{"compound": "SnTaSb₃O₁₂(011̄5) slab", "space_group": "R3c, rhombohedral", "method": "ML-r²SCAN", "ionisation energy [eV]": 7.02}
{"compound": "Sr₂NaPTe(0 0 1) slab", "space_group": "P4/nmm, tetragonal", "method": "ML-r2SCAN+rVV10", "ionisation energy [eV]": 3.54}
{"compound": "La3YCr3WN3O9", "space_group": "Pnma", "system": "(001) surface", "method": "ML-r²SCAN", "ionisation energy [eV]": 3.67}
{"compound": "IrTlSe₂(011̄3) slab", "space_group": "P3̄m1, trigonal", "method": "ML-r²SCAN", "ionisation energy [eV]": 4.38}
{"compound": "ordered ScIn₁.₅Al₁.₅S₆(0001) slab", "space_group": "P312, trigonal", "method": "ML-r²SCAN", "ionisation energy [eV]": 6.71}
{"compound": "C₉H₆O₄(1 0 0) slab", "space_group": "P2₁/c, monoclinic", "method": "ML-r²SCAN", "ionisation energy [eV]": 5.67}
{"compound": "AlZn₂SbSe₂(1 0 3) slab", "space_group": "Imm2, orthorhombic", "method": "ML-r²SCAN", "ionisation energy [eV]": 5.38}
{"compound": "Yb3Tm2Ta5O20", "space_group": "P21/c", "system": "(11-3) surface", "method": "ML-r2SCAN+rVV10", "remark": "4f levels left out", "ionisation energy [eV]": 6.67}
{"compound": "Mg₃Ag₂Cl₈(5 1 1) slab", "space_group": "C2/m, monoclinic", "method": "ML-r²SCAN", "ionisation energy [eV]": 6.97}
{"compound": "Ce₂Ge₂O₇(1 1 0) slab", "space_group": "C2/m, monoclinic", "method": "ML-r²SCAN", "ionisation energy [eV]": 3.73}
{"compound": "Mg₂SrF₆(0001) slab", "space_group": "P3̄1m, trigonal", "method": "ML-r²SCAN", "ionisation energy [eV]": 7.28}
{"compound": "CoIn2F9", "space_group": "P-3m1", "system": "(10-11) surface", "method": "ML-r²SCAN", "ionisation energy [eV]": 9.03}
{"compound": "Sr2Sc2Te7S4", "space_group": "Pnma", "system": "(010) surface", "method": "ML-r²SCAN", "ionisation energy [eV]": 4.79}
{"compound": "Ag2CaO2", "space_group": "P-3m1", "system": "(10-11) surface", "method": "ML-r²SCAN", "ionisation energy [eV]": 4.56}
{"compound": "GaCdSbTe(0 1 0) slab", "space_group": "Pca2₁, orthorhombic", "method": "ML-r2SCAN+rVV10", "ionisation energy [eV]": 4.91}
{"compound": "TiCa₂O₄(0 0 1) slab", "space_group": "Pbca, orthorhombic", "method": "ML-r²SCAN", "ionisation energy [eV]": 4.52}
{"compound": "Y₃LaO₆(0 1 0) slab", "space_group": "P2₁/c, monoclinic", "method": "ML-r²SCAN", "ionisation energy [eV]": 5.30}
{"compound": "La3Sc3Cu2Ge2O15", "space_group": "Cm", "system": "(010) surface", "method": "ML-r2SCAN+U", "ionisation energy [eV]": 5.73}
{"compound": "Bi₂CdS₄(0 0 1) slab", "space_group": "I4̄2m, tetragonal", "method": "ML-r2SCAN+rVV10", "ionisation energy [eV]": 5.63}
{"compound": "SnC6P2H18Cl4", "space_group": "P21/c", "system": "(100) surface", "method": "ML-r²SCAN", "ionisation energy [eV]": 6.54}
{"compound": "NaPtS₂O₈(5 1 1̄) slab", "space_group": "C2/m, monoclinic", "method": "ML-r²SCAN", "ionisation energy [eV]": 7.24}
{"compound": "NbIF₃(0 1 1) slab", "space_group": "Immm, orthorhombic", "method": "ML-r2SCAN+rVV10", "ionisation energy [eV]": 6.34}
{"compound": "sodium aluminate (NaAlO₂)", "space_group": "R3̄m, rhombohedral", "system": "(101̄4) slab", "method": "ML-r²SCAN", "ionisation energy [eV]": 5.21}
{"compound": "bismuth niobate (BiNbO₄)", "space_group": "P3₂, trigonal", "system": "(202̄1) slab", "method": "ML-r²SCAN", "ionisation energy [eV]": 6.93}